Machine-learning estimates for possibly hypothetical materials:

When Al2Mg6Sr in C2/m is calculated with ML-r2SCAN, the plasma frequency is 4.87 eV.
When CoGa2PtTe6 in P-3m1 is calculated with ML-r2SCAN+rVV10, the plasma frequency is 2.30 eV.
When MoTa2Ti6 in P-3 is calculated with ML-r2SCAN, the plasma frequency is 2.63 eV.
When La10Fe8RuAu in P1 is calculated with ML-r2SCAN, the plasma frequency is 1.41 eV.